Properties predicted by machine learning for real and hypothetical materials

Calculations on monoclinic MgNbF6 (space group C2/m) with ML-r2SCAN and HSE06 yield an electronic permittivity of 2.01.
With ML-HSE06, we obtain for monoclinic CuCo2F9 (space group C2) an electronic permittivity of 3.33.
With ML-r²SCAN, we obtain for rhombohedral MgCdTi2O6 (space group R3) an electronic permittivity of 4.87.
Calculations on triclinic Cs4Li2Lu2As3P (space group P-1) with ML-r²SCAN yield an electronic permittivity of 5.66.
Calculations on cubic MgSe (space group F-43m) with ML-r2SCAN and r2SCAN+rVV10 yield an electronic permittivity of 4.20.
With ML-r2SCAN and r2SCAN+rVV10, we obtain for Sr25Te5Se8S12 (space group C2) an electronic permittivity of 4.80.
With ML-HSE06, we obtain for Fr2Al7Zn7Ni3P7Se11 (space group Pca21) an electronic permittivity of 6.44.
With ML-r²SCAN, we obtain for orthorhombic KZnH3 (space group P2_12_12_1) an electronic permittivity by r2SCAN of 2.92.
With ML-r²SCAN, we obtain for Sr5Ga6O14 (space group Cmc21) an electronic permittivity by r2SCAN of 3.22.
With ML-r²SCAN, we obtain for triclinic Y6HfTcSi8O28 (space group P1) an electronic permittivity of 3.36.
With ML-HSE06, we obtain for rhombohedral Ag2InGaO4 (space group R-3m) an electronic permittivity of 4.77.
Calculations on monoclinic SbSI (space group C2/m) with ML-r²SCAN yield an electronic permittivity by r2SCAN of 8.2.
Calculations on CuLaO2 (space group R-3m) with ML-r2SCANh yield an electronic permittivity of 4.20.
With ML-r²SCAN, we obtain for rhombohedral Au3BiTe3 (space group R3c) an electronic permittivity of 17.2.
Calculations on K3ReO5 (space group P21) with ML-r2SCAN0 yield an electronic permittivity of 2.51.
With ML-HSE06, we obtain for cubic SrSm2O4 (space group Fd-3m) an electronic permittivity of 3.42.
Calculations on orthorhombic Cd4SSe3 (space group Pmm2) with ML-r2SCAN and r2SCAN+rVV10 yield an electronic permittivity of 6.30.
Calculations on NaCuC2 (space group P4/mmm) with ML-r²SCAN yield an electronic permittivity by r2SCAN of 4.27.
With ML-r2SCAN+U and HSE06, we obtain for orthorhombic Mn2Al4Zr5O18 (space group Cccm) an electronic permittivity of 3.61.
With ML-HSE06, we obtain for Y2AgInS5 (space group P21/c) an electronic permittivity of 6.83.
With ML-r2SCANh, we obtain for orthorhombic Ag2CdGeSe4 (space group Pmn2_1) an electronic permittivity of 7.17.
Calculations on orthorhombic BeSeO4·4H2O (space group Cmce) with ML-HSE06 yield an electronic permittivity of 2.33.
With ML-r²SCAN, we obtain for Cs2SnSe3 (space group C2/m) an electronic permittivity by r2SCAN of 3.90.
Calculations on triclinic TaTiNbCrO10 (space group P-1) with ML-HSE06 yield an electronic permittivity of 4.69.